Machine-learning estimates, not calculations

Compound, Method, Remark, Interfacial work of separation [J m⁻²]
VIr₃(100)/monoclinic BiVO₄(010) junction, ML-r²SCAN+rVV10, this method failed a lab check: work of separation, 2.5
P63/mmc Hf(10-10) on R-3m LaCuO2(01-12), ML-r²SCAN+rVV10, this method failed a lab check: work of separation, 2.5
ScB₂(112̄0)/Ti(101̄1) junction, ML-r²SCAN+rVV10, -, 4.48
R-3m Sb(0001) on P4/mmm NbRu(110), ML-r²SCAN+rVV10, -, 2.15